ML estimates for real and hypothetical materials (not calculations)

Crystal	Space group	Method	Phonon free energy at 298 K [meV/atom]
CoMn2O4	I41/amd	ML-r²SCAN+U	45
ordered Zr0.75Ti0.25Ni2O4	P-1	ML-r²SCAN+U	41
Sc2V3NiO9	P-1	ML-r²SCAN+U	49
Sr5AlFe2B4O13	R-3	ML-r²SCAN	55
Pt2B3	P6_3/mmc	ML-r²SCAN	37
TaRh2	Cmcm	ML-r²SCAN	-31
CrAs2O7	P2_1	ML-r²SCAN+U	56
LaCaSb	P63/mmc	ML-r²SCAN+rVV10	-52
CsMnO4	Pnma	ML-r²SCAN	13
Ca6TiO8	Fm-3m	ML-r²SCAN	36
PdBaCl4	I4_1/a	ML-r²SCAN+rVV10	-35
Sr4Nb2MoO12	R3m	ML-r²SCAN	26
CaNiSi2O6 clinopyroxene	-	ML-r²SCAN+U	68
O7H6As2S	P-62c	ML-r²SCAN+rVV10	134
SnTiO4	P2_1/c	ML-r²SCAN	48
ZnBi3	Pm-3m	ML-r²SCAN+rVV10	-95
KRb9La3Sc7Te20	R3m	ML-r²SCAN	-65
SrPdIrO6	P312	ML-r²SCAN	39
BaWO3F2	P-6c2	ML-r²SCAN	20
BaSrAg4Sn2F16	C2/c	ML-r²SCAN	-10
DyPb2O4I	P4/mmm	ML-r²SCAN	-6
CsZnBe3F9	P-6c2	ML-r²SCAN	34
RbAgV2O6	C2/c	ML-r²SCAN	20
AgBiPoO4	Cm	ML-r²SCAN+U	-5
Cs2NaPaTe4	P2/m	ML-r²SCAN+rVV10	-77
ZnFe2O4	Fd-3m	ML-r²SCAN+U	41
MnPtSnO6	P4_2nm	ML-r²SCAN+U	54
Mg2SeS	I-42d	ML-r²SCAN+rVV10	-3
Sc7AlTl5N13	P2	ML-r²SCAN	31
As3PH12O12	Pna21	ML-r²SCAN	145
MgIn4P4Te	Imm2	ML-r²SCAN+rVV10	-18
Be2P	Fm-3m	ML-r²SCAN	52